Rough figures, taken from calculations and perturbed at random

[approximate HSE06] monoclinic HfO2, H atom at an interstitial site beside a Sr atom occupying a Hf site: binding energy associated with Sr_Hf(-2) + H_i(-1) → Sr_Hf–H_i(-3) = 0.02 eV
[approximate HSE06] 4H-SiC, nearest-neighbor pair of a H interstitial and a Ga atom occupying a Si site: neutral binding energy = 3.26 eV
[approximate HSE06] wurtzite GaN, complex of a Mn_Ga substitution and interstitial Ga (remark: Mn_Ga–Ga_i(+1) has rearranged away from the named sites): binding energy (positive if they attract) (between neutral defects) = 3.3 eV